{"formula": "C18H26N2O10As2", "sg": "P-1, #2", "xc": "ML-r2SCAN+rVV10", "conduction-band effective mass [m_0]": 6}
{"formula": "LiPrS2O8", "sg": "P21/c, #14", "xc": "ML-DFT-r2SCAN", "conduction-band effective mass [m_0]": 6}
{"formula": "BaLi4As2", "sg": "R-3m, #166", "xc": "ML-r2SCAN+rVV10", "conduction-band effective mass [m_0]": 0.4}
{"formula": "InCd3Tl3TiMg4Cl24", "sg": "P-1, #2", "xc": "ML-r2SCAN+U", "conduction-band effective mass [m_0]": 14}
{"formula": "MgRb6F8", "sg": "Fm-3m, #225", "xc": "ML-DFT-r2SCAN", "conduction-band effective mass [m_0]": 0.6}
{"formula": "MnRa2Ge2O7", "sg": "P-421m, #113", "xc": "ML-r2SCAN+U", "conduction-band effective mass [m_0]": 0.4}
{"formula": "LaO(NO3) (lanthanum oxynitrate)", "sg": "P-62m, #189", "xc": "ML-DFT-r2SCAN", "conduction-band effective mass [m_0]": 5}
{"formula": "C8H3BrO3", "sg": "R-3, #148", "xc": "ML-r2SCAN+rVV10", "conduction-band effective mass [m_0]": 6}
{"formula": "Zn2BiSbO6", "sg": "R3, #146", "xc": "ML-DFT-r2SCAN", "conduction-band effective mass [m_0]": 0.6}
{"formula": "H28C26SN8O6", "sg": "P-1, #2", "xc": "ML-DFT-r2SCAN", "conduction-band effective mass [m_0]": 12}
{"formula": "PdCuTlF5", "sg": "Imma, #74", "xc": "ML-r2SCAN+U", "conduction-band effective mass [m_0]": 5}
{"formula": "LiBrF4", "sg": "P3, #143", "xc": "ML-DFT-r2SCAN", "conduction-band effective mass [m_0]": 3}
{"formula": "IrNi3MgNa4O10", "sg": "P-1, #2", "xc": "ML-r2SCAN+U", "conduction-band effective mass [m_0]": 3}
{"formula": "FePtF6", "sg": "P-1, #2", "xc": "ML-DFT-r2SCAN", "conduction-band effective mass [m_0]": 3}
{"formula": "AlMg2Y3Li2Se9", "sg": "P-1, #2", "xc": "ML-DFT-r2SCAN", "conduction-band effective mass [m_0]": 0.6}
{"formula": "TiBa2S4", "sg": "I4/mmm, #139", "xc": "ML-r2SCAN+rVV10", "conduction-band effective mass [m_0]": 0.27}